Estimates from a network trained on simulations (not simulated directly):

Cl3 I1 Pu1 [C2/m] by ML-r2SCAN+rVV10 shifted to the HSE06 gap => refractive index extrapolated to infinite wavelength 2.3
In1 Se3 Si1 [R-3], at 300 kelvin by ML-r2SCAN meta-GGA => median mean free path of heat-carrying phonons 62 nm
Nb3 Y1 [Immm] by ML-r2SCAN meta-GGA => smallest principal Drude plasma energy ħω_p 4.0 eV
KCdRhBr6 [P312] by ML-r2SCAN+rVV10 => energy separation between the two highest valence bands 0.00 eV
Ca1 In2 Mg1 O1 [I-4m2] by ML-r2SCAN meta-GGA => interband ε_2 at 5 eV 4.2
BiIrS [P213], N on S's site, in the growth that favours it most by ML-r2SCAN with HSE06 band edges (remark: further charges may be stable) => formation energy (charge +2, Fermi level at VBM) 3.3 eV
tetragonal Cs2HgO2(001)/monoclinic Cu2SiS3(010) stack, fit 2 by ML-r2SCAN+rVV10 => interfacial dipole -1.4 eV
Ba5 Cd4 O21 Tm8 [I4/m] by ML-r2SCAN meta-GGA (remark: 4f levels left out) => estimated slope of the minimum direct gap vs. ln(V/V_0) -2.7 eV